Estimates, from a fitted model

# ML-estimated forbidden gap [electron-volts]; ML-estimated atomic volume Ω [Å³]; ML-estimated Debye temperature [kelvin]; ML-estimated Young's modulus [GPa]
scandium thallium phosphide ScTlP2: 0.9 22 269 83
thallium dysprosium terbium selenide TlDy0.6Tb0.4Se2: 1.4 29 180 60
Mg4Sb2Br3: 2.0 27 227 43.4
ZrF5N0.5O1.5PbBr3: 2.8 21 164 24.6
Na0.425K0.075GePb1.75S4: 2.1 25 194 39.5
Cs3Sb2Cl6.75Br2.25: 2.8 34 145 18.8
O4Se4SnY4: 1.2 19.4 298 96
manganese zinc sulfide Mn0.09Zn0.91S: 3.5 19.9 328 81
Cs5MoS4Se6Tb3: 1.7 33 158 33.4
aluminum gallium nitride Al0.1Ga0.9N: 3.5 11.4 638 276
Co2.92In0.08O4: 1.5 9.4 524 203
Zr(SnO2)2: 2.3 16.8 278 63
Ge2O3Sb2Te2: 1.1 22 217 56
CoP1.1As1.9: 0.37 16.1 470 241
InP0.95Sb0.05: 1.2 26 295 82
K3Nb9O32Te4: 3.4 14.8 357 103